# ML estimates for possibly hypothetical materials

When the SrMn(CO3)2 (12-32) surface in R-3, no. 148 (from the bulk band edges) is calculated with ML-HSE06, the ionization potential (IP) is 6.4 eV.
When the ZnSnF6 (11-20) surface in R-3, no. 148 (from the bulk band edges) is calculated with ML-r2SCAN, the ionization potential (IP) is 10.8 eV.
We ran ML-r²SCAN+U on the (100) surface of Zn3Mn2O7 in Cmc21 (from the bulk band edges) and found that its ionization potential (IP) is 6.1 eV.
When the CuOCN (212) surface in P4/mmm, no. 123 (from the bulk band edges) is calculated with ML-HSE06, the ionization potential (IP) is 5.9 eV.
We ran ML-r2SCAN on the RaOF (111) surface in C2/m, no. 12 (from the bulk band edges) and found that its ionization potential (IP) is 4.2 eV.
We ran ML-HSE06 on the Ag2CdSiSe2Te2 (010) surface in Fmm2, no. 42 (from the bulk band edges) and found that its ionization potential (IP) is 5.7 eV.
When the (010) surface of CoTa2O6 in Pbcn (from the bulk band edges) is calculated with ML-HSE06, the ionization potential (IP) is 8.0 eV.
We ran ML-HSE06 on the K2Cd3F8 (31-2) surface in C2/m, no. 12 (from the bulk band edges) and found that its ionization potential (IP) is 8.7 eV.
We ran ML-HSE06 on the SmNb2GeRhO9 (21-31) surface in P-62m, no. 189 (from the bulk band edges) (remark: 4f levels left out) and found that its ionization potential (IP) is 6.4 eV.
When the (0001) surface of MgNiO2 in R-3m (from the bulk band edges) is calculated with ML-r2SCAN, the ionization potential (IP) is 4.5 eV.
When the NaHgVO4 (010) surface in Cmcm, no. 63 (from the bulk band edges) is calculated with ML-HSE06, the ionization potential (IP) is 7.9 eV.
We ran ML-HSE06 on the GaAlS3 (010) surface in Cc, no. 9 (from the bulk band edges) and found that its ionization potential (IP) is 6.8 eV.
When the (331) surface of Tl2SnCl6 in Fm-3m (from the bulk band edges) is calculated with ML-r²SCAN+rVV10, the ionization potential (IP) is 7.6 eV.
We ran ML-r2SCAN on the (110) surface of AgInS2 in Pna21 (from the bulk band edges) and found that its ionization potential (IP) is 6.1 eV.
We ran ML-r²SCAN+rVV10 on the (100) surface of Ge4TeSe3 in Pmn21 (from the bulk band edges) and found that its ionization potential (IP) is 4.6 eV.
We ran ML-HSE06 on the ZrSi2P6 (100) surface in Cmc2_1, no. 36 (from the bulk band edges) and found that its ionization potential (IP) is 5.4 eV.
We ran ML-r²SCAN+rVV10 on the Cs20Fe6Sb4Te10S15 (010) surface in Pnma, no. 62 (from the bulk band edges) and found that its ionization potential (IP) is 3.3 eV.
We ran ML-r²SCAN+U on the (11-20) surface of MnFeIn2O6 in P31m (from the bulk band edges) and found that its ionization potential (IP) is 5.6 eV.
We ran ML-r2SCAN on the DyBiO3 (100) surface in Pnma, no. 62 (from the bulk band edges) (remark: 4f levels left out) and found that its ionization potential (IP) is 5.6 eV.
We ran ML-HSE06 on the Ba2AgReO6 (100) surface in Fm-3m, no. 225 (from the bulk band edges) and found that its ionization potential (IP) is 4.2 eV.
When the MgGa2SiN4 (101) surface in I-42m, no. 121 (from the bulk band edges) is calculated with ML-r2SCAN, the ionization potential (IP) is 5.6 eV.
We ran ML-HSE06 on the (010) surface of Al2V2O7 in P-1 (from the bulk band edges) and found that its ionization potential (IP) is 6.4 eV.
We ran ML-HSE06 on the KCrCo2As4O14 (100) surface in P2_1/c, no. 14 (from the bulk band edges) and found that its ionization potential (IP) is 8.1 eV.
We ran ML-HSE06 on the Sr6Ti2Ag4Ge3O15 (211) surface in P-1, no. 2 (from the bulk band edges) and found that its ionization potential (IP) is 4.4 eV.